{"compound": "GeN₂", "space_group": "No. 205", "system": "(100) surface plane, from the bulk band edges", "method": "ML-r²SCAN", "E_vac − E_VBM [eV]": 5.64}
{"compound": "AsNCl₂", "space_group": "No. 36", "system": "(310) surface plane, from the bulk band edges", "method": "ML-r²SCAN+rVV10", "E_vac − E_VBM [eV]": 7.21}
{"compound": "KBeAmF6", "space_group": "P21/m", "system": "(101) surface, from the bulk band edges", "method": "ML-r²SCAN", "E_vac − E_VBM [eV]": 5.45}
{"compound": "ZnGe2O5", "space_group": "C2/c", "system": "(131) surface, from the bulk band edges", "method": "ML-r²SCAN", "E_vac − E_VBM [eV]": 7.74}